Estimates, from a fitted model

Columns: ML-estimated total thermal conductivity [W/mK]; ML-estimated atomic volume Ω [Å³ per atom]; ML-estimated Debye temperature θ_D [K]
Ba2Sm3TlSeS6 | 0.84 27.6 228
CdSnCs2Cl6 (Pm-3m) | 0.64 31.7 181
GaNa3O3 | 3.33 13.70 424
Li3ClO4 | 2.13 11.34 437
RbFeW2O8 | 2.39 17.19 256
La2Yb2Lu2Ge6O21 | 3.20 13.52 407
P0.2Ta1.8PdS6 (C2/m) | 9.9 19.74 229
K4Zr3Se14 | 1.19 28.1 192
Re4Zr15Ge9P13 | 9.6 16.75 421
ZnTl4Se3 | 0.445 28.0 123
Ru2TbKO6 (R-3c) | 3.66 12.04 420
AgGa2NaSe4 (I-42d) | 0.85 25.1 189
BiCoTm | 1.89 21.3 218
Gd2Yb8Ca8O23 | 2.85 13.98 428
TiRb2TeO6 (R3) | 1.94 15.14 380
Bi5Ta3Br10O10 | 1.01 20.6 179
Al0.9Ga0.1As | 22.4 22.6 380
KTm(MoO4)2 | 2.68 14.85 297
Li6SbS5I | 1.14 21.0 267
Ba4TmLu3O10 | 1.29 17.09 319
Ga5Bi3S12 | 1.28 23.4 234
Mn3Ti4CS15 | 2.18 20.0 289
PbMgO3 | 6.4 12.03 407
Al3Zr0.7Sc0.3 | 34.7 17.44 552